Values estimated by a neural network for materials that may not exist:

With ML-r2SCAN with HSE06 band edges, we obtain for TiRe in contact with Si(111), with interfacial B (remark: this method failed a lab check) a φBn of 0.39 eV.

With ML-GGA-PBEsol, we obtain for Sr2Al3GaCu6Ag6 (space group R3m) a bulk modulus of 86 GPa.